Estimates for ideal, clean interfaces

Q: What does estimated r2SCAN+rVV10 give for a film of hexagonal hafnium (10-10) on tetragonal rubidium azide (101) (remark: this method failed a lab check: work of separation)?
A: The work of separation W_sep is 1.7 J m⁻².

Q: What does estimated r2SCAN+rVV10 give for P6/mmm Li3N(11-20) on Pnma Ca2Sn(001)?
A: The work of separation W_sep is 1.2 J m⁻².

Q: What does estimated r2SCAN+rVV10 give for a film of hexagonal Nb3S4 (10-10) on cubic argon (111) (remark: this method failed a lab check: work of separation)?
A: The work of separation W_sep is 0.2 J m⁻².

Q: What does estimated r2SCAN+rVV10 give for a film of cubic tin telluride (110) on orthorhombic Ag2GeS3 (110)?
A: The work of separation W_sep is 0.4 J m⁻².

Q: What does estimated r2SCAN+rVV10 give for silver (111) on top of corundum-structured indium oxide (0001) (remark: this method failed a lab check: a work of adhesion's change between two substrates)?
A: The work of separation W_sep is 1.2 J m⁻².

Q: What does estimated r2SCAN+rVV10 give for Pnma YCuS2(100) on I4/mmm Ba3In2O6(001)?
A: The work of separation W_sep is 0.6 J m⁻².

Task: estimate the estimated r2SCAN+rVV10 result for P63/mmc Zr(0001) on P-6m2 ZrTe(10-10).
Answer: work of separation W_sep 2.3 J m⁻²

Q: What does estimated r2SCAN+rVV10 give for a film of tetragonal barium orthoplumbate (110) on skutterudite iridium triarsenide (110)?
A: The work of separation W_sep is 1.5 J m⁻².